Machine-learned estimates follow: all values approximate what the named method would give, and none is a calculation or measurement. Some random noise has been added.

Result for Cr(110)/rock salt-type NaF(001) with 4.8 atoms of Mn per square nanometre between film and substrate (remark: not checked against measurements), ML-estimated r2SCAN level, work of separation after relaxation: 0.85 J/m².
For a single Bi atom replacing Si at the interface that SiGe3(001) forms with amorphous Y0.8Ta0.2O1.7 (remark: an idealized interface; a learned potential made the glass), the dopant segregation energy at the ML-estimated r2SCAN level of theory is -0.51 eV.
The ML-estimated r2SCAN prediction for the work of separation (relaxed separated slabs minus the joined interface, per unit area, with the impurity on its preferred side) of an overlayer of Ta(110) on Ti5Si3(10-10) (Mn5Si3 structure) with 9.2e14 atoms/cm² of O at the buried interface (remark: not checked against measurements) is 2.39 J/m2.
Turning to an overlayer of Cr(110) on NbO(110) (niobium monoxide structure) with a sheet density of 4.0e14 Al atoms per cm² at the buried interface (remark: this method has passed no lab check, and failed one on pairs that react), the ML-estimated r2SCAN+rVV10 interfacial work of separation (both surfaces relaxed, impurity retained by the one that binds it more strongly) amounts to 3.09 J/m2.
The entry for substitutional Bi on the Si site and a substitutional Be atom in adjacent positions in the silicon lattice records the ML-estimated HSE06 binding energy (energy released when two neutral defects form a neutral pair) as about 2.1 eV.
Our ML-estimated HSE06 estimate of the pair binding energy (neutral charge states, negative if unbound) for substitutional Zr on the Si site as a nearest neighbour of H substituting for Si in SiGe is 2.1 eV.
Next is one Cr atom in an interstitial position in the first coordination shell of a single Li interstitial in Si, where ML-estimated HSE06 puts the neutral-state binding energy at about 0.9 eV.
The short answer is that the ML-estimated HSE06 interstitial-to-cluster binding energy for Si (Fd-3m) containing one N atom in an interstitial position attached to a cluster of two As substituted next to a vacancy (remark: all defects neutral) is about 2.6 eV.
For the Nb3Sn (relaxed from COD 1523423)/Si(110) heterointerface hosting N on the Si sublattice (remark: an idealized interface), ML-estimated r2SCAN gives the bulk-to-interface segregation energy as -2.8 eV.
ML-estimated r2SCAN segregation energy per atom (most stable interface position minus a position inside the semiconductor) for an interstitial Cu atom at the junction of amorphous Al0.6Si0.4O1.7 and Si(001) (remark: an idealized interface; a learned potential made the glass): 0.0 eV.
If you need the film-substrate work of separation (including relaxation, with the impurity remaining on the surface where it is more stable) for A-type sesquioxide-type La2O3(0001) covered first with O impurities at 5.3e14 cm⁻² and then with CuZn(110) (remark: this method failed a lab check: a work of adhesion's change between two substrates), ML-estimated r2SCAN+rVV10 gives about 1.47 J/m².
For the Bi_Si substitutional defect in the first coordination shell of a single P atom replacing Ge in SiGe, ordered as zinc blende (the real alloy is random), the ML-estimated HSE06 binding energy (separated minus paired, all defects neutral) is 0.29 eV.
With ML-estimated HSE06, the total vacancy-dopant binding energy for a single SnSb2V defect in Ge (Fd-3m) (remark: all defects neutral) is 3.6 eV.
As for a film of TiN(001) on Ta2C(01-12) (anti-CdI2 structure) with B at a coverage of 0.38 ML at the interface (remark: this method has passed no lab check, and failed one on pairs that react), the relaxed separation work with ML-estimated r2SCAN+rVV10 comes out at 2.66 J/m2.
This section concerns the Al(111)/V-ended aluminium diboride-type VB2(0001) interface after the addition of Mn at 3.2 atoms per nm² (remark: this method has passed no lab check, and failed one on pairs that react), whose work of separation (relaxed separated slabs minus the joined interface, per unit area, with the impurity on its preferred side) in ML-estimated r2SCAN+rVV10 is 3.9 J/m².
For a system consisting of N at an interstitial site and Sc at an interstitial site in adjacent positions in the Si lattice (remark: all defects neutral), the ML-estimated HSE06 defect-defect binding energy is 2.98 eV.
Result for O on the Ge sublattice and interstitial B in adjacent positions in the SiGe, ordered as zinc blende (the real alloy is random) lattice, ML-estimated HSE06 level, neutral-state binding energy: 3.86 eV.
